ML-r²SCAN+rVV10 with HSE06 band edges predicts that C at the Se position (C(Se)) in monoclinic KBSe3 (space group P21/c, #14) (remark: further charges may be stable) has a (0/−1) level relative to the valence band maximum of 1.26 eV.
ML-PBE0 gives Zn at the Ga position (Zn(Ga)) in monoclinic Ga2O3 (gallium(III) oxide) (space group C2/m, #12) (remark: further charges may be stable) a (0/−1) level relative to the valence band maximum of 1.43 eV.
ML-r²SCAN with HSE06 band edges gives Fe at the Si position (Fe(Si)) in orthorhombic ZnSiAsP (space group I212121, #24) (remark: further charges may be stable) a (0/−1) level relative to the valence band maximum of 0.57 eV.
ML-r²SCAN with HSE06 band edges gives Mg on Al's site in Ba3AlF9 (space group Pnma) (remark: further charges may be stable) a (0/−1) level relative to the valence band maximum of 2.53 eV.
ML-r²SCAN with HSE06 band edges gives Se vacancy in SnGeSe4 (space group P-42c) (remark: further charges may be stable) a (0/−1) level relative to the valence band maximum of 1.35 eV.
ML-HSE06 predicts that Ti on O's site in Mg2Ge3O8 (space group C2/m) (remark: further charges may be stable) has a (0/−1) level relative to the valence band maximum of 4.45 eV.
ML-r²SCAN with HSE06 band edges gives a Se-on-Cs antisite defect (Se(Cs)) in triclinic CsTiSe3 (space group P-1, #2) (remark: further charges may be stable) a (0/−1) level relative to the valence band maximum of 0.67 eV.
ML-DD-RSH-CAM predicts that a N-site vacancy (V(N)) in tetragonal MgAl2SiN4 (space group I-42m, #121) (remark: further charges may be stable) has a (0/−1) level relative to the valence band maximum of 5.14 eV.
ML-DD-RSH-CAM predicts that Ge at the O position (Ge(O)) in triclinic C15H20O4S (space group P-1, #2) (remark: further charges may be stable) has a (0/−1) level relative to the valence band maximum of 4.51 eV.
ML-r²SCAN with HSE06 band edges gives I on N's site in ZnCN3H6I3 (space group P1) (remark: further charges may be stable) a (0/−1) level relative to the valence band maximum of 2.51 eV.
ML-PBE0 gives Ca at the La position (Ca(La)) in rhombohedral LaAlO3 (LAO) (space group R-3c, #167) (remark: further charges may be stable) a (0/−1) level relative to the valence band maximum of 0.60 eV.
ML-r²SCAN+rVV10 with HSE06 band edges predicts that Ag on Cd's site in AgCd2GaTe4 (space group I-42m) (remark: further charges may be stable) has a (0/−1) level relative to the valence band maximum of 0.08 eV.
ML-r²SCAN with HSE06 band edges gives F at the O position (F(O)) in tetragonal SrSeO4 (strontium selenate) (space group I41/a, #88) (remark: further charges may be stable) a (0/−1) level relative to the valence band maximum of 2.93 eV.
ML-DD-RSH-CAM gives Sb vacancy in Hf2Ni2InSb (space group I-42d) (remark: further charges may be stable) a (0/−1) level relative to the valence band maximum of 0.37 eV.
ML-HSE06 predicts that Se on B's site in CuBSe2 (space group Pna21) (remark: further charges may be stable) has a (0/−1) level relative to the valence band maximum of 0.78 eV.
ML-r²SCAN with HSE06 band edges gives vanadium at the Y position in triclinic BaY2Si2O7F2 (space group P-1, #2) (remark: further charges may be stable) a (0/−1) level relative to the valence band maximum of 4.24 eV.